amorphous ZrO₂ with a crystalline MoPd overlayer, with 4.5 interfacial O atoms per nm²
functional: ML-r2SCAN
remark: a learned potential made the glass; this method failed a lab check
effective work function of the metal on the dielectric: 4.74 eV

Ru3Tc on amorphous ZrO2 with 4.5 O/nm² between them
functional: ML-r2SCAN
remark: a learned potential made the glass; this method failed a lab check
effective work function of the metal on the dielectric: 4.77 eV

amorphous HfO₂ with a largely disordered TaSc overlayer, with 4.5 interfacial O atoms per nm²
functional: ML-r2SCAN
remark: a learned potential made the glass; this method failed a lab check
effective work function of the metal on the dielectric: 3.50 eV

amorphous SiO₂ with a crystalline CdZr overlayer
functional: ML-r2SCAN
remark: a learned potential made the glass; this method failed a lab check
effective work function of the metal on the dielectric: 3.71 eV

crystalline Re3Ti on amorphous SiO2
functional: ML-r2SCAN
remark: a learned potential made the glass; this method failed a lab check
effective work function of the metal on the dielectric: 4.34 eV

amorphous ZrO₂ with a crystalline MoZrC₂ overlayer
functional: ML-r2SCAN
remark: a learned potential made the glass; this method failed a lab check
effective work function of the metal on the dielectric: 4.03 eV

crystalline Be on amorphous ZrO2
functional: ML-r2SCAN
remark: a learned potential made the glass; this method failed a lab check
effective work function of the metal on the dielectric: 3.92 eV

amorphous HfO₂ with a crystalline RuPbC₂ overlayer, with 7 interfacial O atoms per nm²
functional: ML-r2SCAN
remark: a learned potential made the glass; this method failed a lab check
effective work function of the metal on the dielectric: 4.56 eV

amorphous ZrO₂ with a largely disordered Ca₃Ba overlayer, with 4.5 interfacial O atoms per nm²
functional: ML-r2SCAN
remark: a learned potential made the glass; this method failed a lab check
effective work function of the metal on the dielectric: 3.45 eV

Lu on amorphous Al2O3
functional: ML-r2SCAN
remark: a learned potential made the glass; this method failed a lab check
effective work function of the metal on the dielectric: 3.41 eV

amorphous HfSiO₄ with a La overlayer
functional: ML-r2SCAN
remark: a learned potential made the glass; this method failed a lab check
effective work function of the metal on the dielectric: 3.71 eV

amorphous Al₂O₃ with a crystalline RhC overlayer, with 2 interfacial O atoms per nm²
functional: ML-r2SCAN
remark: a learned potential made the glass; this method failed a lab check
effective work function of the metal on the dielectric: 4.61 eV

amorphous Al₂O₃ with a Ni₃Sc overlayer
functional: ML-r2SCAN
remark: a learned potential made the glass; this method failed a lab check
effective work function of the metal on the dielectric: 3.97 eV

BiV on amorphous ZrO2
functional: ML-r2SCAN
remark: a learned potential made the glass; this method failed a lab check
effective work function of the metal on the dielectric: 4.25 eV

GaY on amorphous Al2O3
functional: ML-r2SCAN
remark: a learned potential made the glass; this method failed a lab check
effective work function of the metal on the dielectric: 3.41 eV

amorphous ZrO₂ with a largely disordered La₃Ir overlayer, with 4.5 interfacial O atoms per nm²
functional: ML-r2SCAN
remark: a learned potential made the glass; this method failed a lab check
effective work function of the metal on the dielectric: 3.44 eV